Estimated by a model fitted to DFT

cubic TmAu(100)/trigonal tantalum hemicarbide (0001) interface | ML-predicted r²SCAN+rVV10 | work of separation: 3.7 J/m^2
zircon-type hafnium silicate (100)/monoclinic Ag₂SiS₃(101̄) interface | ML-predicted r²SCAN+rVV10 | work of separation: 0.3 J/m^2
orthorhombic zirconium monosilicide (010)/monoclinic gallium oxide (100) interface | ML-predicted r²SCAN+rVV10 (remark: this method failed a lab check: work of separation) | work of separation: 0.5 J/m^2
L10 NbIr(101)/cubic ScPdSb(110) interface | ML-predicted r²SCAN+rVV10 (remark: this method failed a lab check: work of separation) | work of separation: 2.9 J/m^2
cadmium(0001)–Ti-terminated Ti₂GaC(0001) interface | ML-predicted r²SCAN+rVV10 (remark: this method has passed no lab check, and failed one on pairs that react) | work of separation: 3.1 J/m^2
cubic actinium dihydride (111)/tetragonal dysprosium oxytelluride (101) interface | ML-predicted r²SCAN+rVV10 (remark: this method failed a lab check: work of separation) | work of separation: 1.2 J/m^2
Fddd TiGe2(001) on P-3m1 PtSe2(0001) | ML-predicted r²SCAN+rVV10 | work of separation: 0.8 J/m^2
β-Mo₂N(001)/CrB-type nickel monoboride (110) interface | ML-predicted r²SCAN+rVV10 | work of separation: 3.5 J/m^2
AlB2-type ThNi₂(101̄1)/cubic rubidium telluride (111) interface | ML-predicted r²SCAN+rVV10 (remark: this method failed a lab check: work of separation) | work of separation: 0.5 J/m^2
cobalt(0001)–ruthenium monosilicide (110) interface | ML-predicted r²SCAN+rVV10 (remark: this method has passed no lab check, and failed one on pairs that react) | work of separation: 3.8 J/m^2
I41md NbP(001) on Pmn21 Ag3PS4(100) | ML-predicted r²SCAN+rVV10 (remark: this method failed a lab check: work of separation) | work of separation: 2.7 J/m^2
P42/mnm RuO2(110) on Cc Ga2S3(010) | ML-predicted r²SCAN+rVV10 (remark: this method failed a lab check: work of separation) | work of separation: 0.7 J/m^2
lithium(110)–yttrium orthosilicate (1̄11) interface | ML-predicted r²SCAN+rVV10 (remark: this method failed a lab check: a work of adhesion's change between two substrates) | work of separation: 1.2 J/m^2
orthorhombic barium titanate (100)/orthorhombic palladium diselenide (001) interface | ML-predicted r²SCAN+rVV10 | work of separation: 0.6 J/m^2
cubic LiZn(110)/hexagonal boron nitride (0001) interface | ML-predicted r²SCAN+rVV10 (remark: this method failed a lab check: work of separation) | work of separation: 0.3 J/m^2
cubic Laves phase YPt₂(100)/defect chalcopyrite zinc aluminum selenide (100) interface | ML-predicted r²SCAN+rVV10 (remark: this method failed a lab check: work of separation) | work of separation: 1.2 J/m^2
tetragonal silver aluminum sulfide (101)/tetragonal thallium indium diselenide (211) interface | ML-predicted r²SCAN+rVV10 | work of separation: 0.7 J/m^2
hexagonal aluminum nitride (101̄0)/orthorhombic indium(I) iodide (001) interface | ML-predicted r²SCAN+rVV10 | work of separation: 0.9 J/m^2
platinum(111)–Al-terminated Ti₂AlN(0001) interface | ML-predicted r²SCAN+rVV10 (remark: this method has passed no lab check, and failed one on pairs that react) | work of separation: 5.1 J/m^2
cubic BaNbO₃(110)/α-Pt₂Si(101) interface | ML-predicted r²SCAN+rVV10 | work of separation: 1.4 J/m^2
rhodium(111)–Re-terminated rhenium diboride (0001) interface | ML-predicted r²SCAN+rVV10 (remark: this method has passed no lab check, and failed one on pairs that react) | work of separation: 5.4 J/m^2
cubic indium phosphide (110)/cubic zirconium oxysulfide (110) interface | ML-predicted r²SCAN+rVV10 | work of separation: 1.3 J/m^2
palladium(111)–osmium diboride (110) interface | ML-predicted r²SCAN+rVV10 (remark: this method has passed no lab check, and failed one on pairs that react) | work of separation: 3.9 J/m^2
titanium(0001)–niobium carbide (110) interface | ML-predicted r²SCAN+rVV10 (remark: this method has passed no lab check, and failed one on pairs that react) | work of separation: 5.5 J/m^2
fcc gold(111)/ZrSi2-type hafnium digermanide (010) interface | ML-predicted r²SCAN+rVV10 | work of separation: 2.6 J/m^2
monoclinic Nb₆C₅(111̄)/orthorhombic copper germanide (100) interface | ML-predicted r²SCAN+rVV10 | work of separation: 3 J/m^2
cubic LaRh₂(110)/monoclinic lanthanum tantalate (001) interface | ML-predicted r²SCAN+rVV10 (remark: this method failed a lab check: work of separation) | work of separation: 1.6 J/m^2
cubic TbHg(111)/trigonal Sb₂Te(0001) interface | ML-predicted r²SCAN+rVV10 | work of separation: 2.2 J/m^2
P-6m2 TaN(10-10) on P-62m NaO(10-10) | ML-predicted r²SCAN+rVV10 (remark: this method failed a lab check: work of separation) | work of separation: 1.2 J/m^2
cubic MgAu(110)/marcasite-type copper diselenide (101) interface | ML-predicted r²SCAN+rVV10 | work of separation: 1.2 J/m^2
hexagonal CaAgAs(101̄0)/tetragonal K₂HgO₂(110) interface | ML-predicted r²SCAN+rVV10 | work of separation: 1 J/m^2
C2/m TaAs2(20-1) on R-3m Sr2NBr(0001) | ML-predicted r²SCAN+rVV10 (remark: this method failed a lab check: work of separation) | work of separation: 0.3 J/m^2